Estimates, from a fitted model

Columns: ML-estimated elastic constant C11 [GPa]; ML-estimated Young's modulus [GPa]; ML-estimated Debye temperature θ_D [K]; ML-estimated thermal conductivity [W/(m K)]; ML-estimated shear modulus [gigapascals]
Sc3Pd2Cl13 28.8, 24.9, 195, 1.7, 10
K₃Be₂Cd₃F₁₃ 82, 52, 297, 1.4, 20
GeW₂ 402, 284, 352, 10, 110
K₉Cr₆SnBr₂₉ 26.7, 20.7, 153, 0.53, 8
Mo₅AsB₂ 440, 333, 466, 22, 120
Ta₀.₉₈₁P₀.₁₆B₁.₈₄ 556, 487, 596, 36, 200
Ba₇Tl₄O₁₃ 126, 87, 254, 1.3, 33
Cd0.91Mg0.09 80, 49.6, 183, 52, 17
V₄Cd₅ [I4/mmm] 144, 110, 274, 20, 43
Mo₅AlC₂ 404, 297, 462, 20, 110
Fe₀.₂₈Mn₀.₇₂ 161, 185, 424, 11, 73
Ga4SiNi 160, 131, 342, 33, 50
La₀.₅Ce₀.₅Ru₄Sb₁₂ 173, 134, 271, 2.1, 54
Bi0.2As0.8 112, 68, 218, 1.7, 27
ZrO₁₂ 41.4, 28.5, 269, 1.8, 11
La₀.₂₃Gd₀.₇₇ 59, 49.5, 163, 6.7, 20
rhodium monophosphide (RhP) 313, 219, 415, 15, 90
WTiV 270, 175, 344, 25, 66
HoNi2B2S 270, 200, 428, 17, 77
Al0.8Fe0.05Co6.27W0.88 279, 267, 455, 20, 100
aluminum orthovanadate (AlVO₄) 253, 179, 645, 4.4, 68
SiAg₅.₉₄Cs₀.₀₆SO₈ 96, 58, 260, 1.2, 22
LiRb3Cr2O8 48.7, 33.1, 259, 1.4, 13
Zr0.4Mn0.6 [P63/mmc] 181, 162, 363, 5.9, 64
NdMn₄Rh₈ 254, 203, 330, 15, 76
Cr1.97Fe0.03O3 367, 299, 701, 13, 120
Co₂Pd 280, 200, 389, 90, 74
NaHo₂Al₄ 129, 104, 346, 18, 44
AgRbF₂ 61, 30.9, 194, 1.1, 12
Ti0.05Sn0.95Bi12O20 117, 80, 243, 1.1, 31
MnSCu₂ 123, 93, 275, 9, 36
TbGaO₃ 297, 236, 511, 5.7, 90